Estimates for ideal, clean interfaces

Li2CO3(001)/Bi(0001) interface / surrogate r2SCAN+rVV10 (remark: this method failed a lab check: a work of adhesion's change between two substrates) / work of separation 0.25 J/m²
P-6m2 WC(10-10) on F-43m GaSb(111)B / surrogate r2SCAN+rVV10 (remark: this method failed a lab check: work of separation) / work of separation 1.65 J/m²